Neural-network predictions for materials that may not exist (not simulated directly)

We ran ML-DFT-r2SCAN on a (111) slab of V-Pt compound V3Pt13 [Im-3m, No. 229] and found that its E_surf is 1.91 J m-2.
When R-3c Al2O3(0001) on R3m GeTe(11-20) is calculated with ML-r2SCAN+rVV10 with HSE06 band edges, the valence-band edge of the film above that of the substrate is -3.17 eV.